ML-r2SCAN meta-GGA gives the InGaP2 (001)/HfSi2 interface an interface energy of -0.09 J/m². ML-r2SCAN+rVV10 gives Be2Mn16Ca9P18 (P21/m, #11) (at a temperature of 300 K) a monoisotopic lattice thermal conductivity of 3.8 W/(m K). ML-r2SCAN meta-GGA predicts that MgSi3SnC3 (P321, #150) has a clamped-ion permittivity ε∞ computed with the r2SCAN functional of 10.5. ML-r2SCAN meta-GGA predicts that a dilute Ba impurity in fcc nickel has a solution energy referenced to the solute's elemental chemical potential of 5.00 eV. ML-r2SCAN meta-GGA predicts that BaCr6Fe2Ge4Ru3 (P3, #143) has a predicted energy gap of 0.00 eV. ML-r2SCAN+rVV10 with HSE06 band edges predicts that I4/mcm Ir3Si(101) on P21/c As2S3(010) (remark: this method failed a lab check) has an n-type Schottky barrier height of 1.54 eV. ML-r2SCAN with HSE06 band edges gives the diamond (100)/ZrIr3 interface (remark: this method failed a lab check) an n-type Schottky barrier height of 4.30 eV. ML-r2SCAN+rVV10 predicts that Cs2NaPCl6 (P312) has an average electron effective mass of 1.08 m_e. ML-r2SCAN with HSE06 band edges gives a Cr-on-Ca antisite defect (Cr_{Ca}) in CaCrO4 (calcium chromate) (P6122, #178) (remark: further charges may be stable) a (1+/0) thermodynamic transition level above the valence band edge of 2.65 eV. ML-r2SCAN meta-GGA predicts that Cs2AgTaS4 (Fddd) has a predicted energy gap of 2.93 eV. ML-r2SCAN meta-GGA gives the AlN (000-1)/TiSi interface an interface energy of 2.26 J/m². ML-r2SCAN meta-GGA gives Zr3ThCaO9 (R-3, #148) a clamped-ion permittivity ε∞ computed with the r2SCAN functional of 4.32. ML-r2SCAN meta-GGA predicts that K11Se6 (P1, #1) has a bulk modulus K of 15.8 GPa. ML-r2SCAN meta-GGA gives a Pd12Ni2Cu2S7(100) slab (Amm2, #38) a surface energy of 0.97 J/m². ML-r2SCAN+rVV10 gives cubic GaAs (110) covered by trigonal Ta2C (10-10) (remark: this method failed a lab check) a work of separation (WoS) of 3.02 J/m². ML-r2SCAN meta-GGA predicts that amorphous Al/Y-doped SiO2 (15 cation % Al and 6 cation % Y) (remark: a learned potential made the glass) has a static relative permittivity of 4.75. ML-HSE06 hybrid DFT predicts that Bi4Sr9Ba3I12 (Pm-3n, #223) has a predicted energy gap of 1.78 eV. ML-r2SCAN+rVV10 predicts that a neutral vacancy on the Sn sublattice (V_{Sn}) in Sn2PbO3 (Pcca, #54) (Sn-rich) has a defect formation energy of 3.10 eV. ML-r2SCAN+rVV10 gives a MgCaBaAsP(110) slab (Cmc21, #36) a valence band maximum below the vacuum level of 3.40 eV. ML-r2SCAN meta-GGA gives amorphous tantalum-germanium-antimony-selenium (8 at.% Ta, 19 at.% Ge, 5 at.% Sb and 68 at.% Se) (remark: a learned potential made the glass) a static relative permittivity of 10.5. ML-r2SCAN+rVV10 gives the CuZn (110)/Al2O3 (01−12) (corundum type) interface (remark: this method failed a lab check) an interfacial cleavage energy of 1.00 J/m². ML-r2SCAN meta-GGA predicts that amorphous Lu-doped Nb2O5 (9 cation % Lu) (remark: a learned potential made the glass) has a static relative permittivity of 22.1. ML-r2SCAN+rVV10 gives NpIn2HgCl6 (R3, #146) an average electron effective mass of 29 m_e. ML-r2SCAN+rVV10 with HSE06 band edges predicts that the tetragonal SnF4 (001)/cubic ScNiBi (110) heterojunction has a VBO (film relative to the substrate) of -5.62 eV. ML-r2SCAN meta-GGA gives lanthanum-nickel-boron metallic glass (52 at.% La, 12 at.% Ni and 36 at.% B) (remark: a learned potential made the glass; the modulus is about 15% above a fully relaxed glass's) a Young's modulus of 39.0 GPa. ML-r2SCAN+rVV10 predicts that the Mg2Al2Te5 homobilayer (remark: this method failed a lab check) has a reversible work of separation per unit interface area of 0.227 J/m². ML-r2SCAN meta-GGA predicts that SrCa2O6 (P-43m, #215) has a modulus of rigidity of 37.1 GPa. ML-HSE06 hybrid DFT predicts that ScPbNaF6 (P-31c, #163) has an optical dielectric constant of 2.32. ML-r2SCAN+rVV10 predicts that CsZr4BW2O16 (Cc, #9) has an effective mass (holes) of 7.6 m_e. ML-r2SCAN meta-GGA predicts that a ScTmO3(01-12) slab (R-3, #148) (remark: 4f levels left out) has a valence band maximum below the vacuum level of 5.20 eV. ML-r2SCAN with hybrid band edges predicts that the Sr0.6Zr0.4O1.02N0.25–4H-SiC interface (remark: a learned potential made the glass; this method failed a lab check) has a CBO (insulator relative to the semiconductor) of -0.08 eV. ML-r2SCAN meta-GGA predicts that Be2Rh3Tm (P6/mmm, #191) has a formation enthalpy of -0.73 eV/atom.